Machine-learning estimates, not calculations

estimated HSE06 run on polar orthorhombic HfO2, In_Hf-P_Hf pair (remark: shallow levels aren't counted) finished: thermodynamic -2/-4 level above the valence band = 5.22 eV